Estimated by a model fitted to DFT

Compound & Theory & Remark & Result \\
\hline
HfC(100) (Fm-3m) deposited on Ag₃AsS₄(010) (Pmn2₁) & ML-estimated r²SCAN+rVV10 & this method failed a lab check: work of separation & work of interfacial separation 1.3 J m⁻² \\
Co(0001)/Ni₂Si(100) interface & ML-estimated r²SCAN+rVV10 & this method has passed no lab check, and failed one on pairs that react & work of separation (WoS) 3.7 J m⁻² \\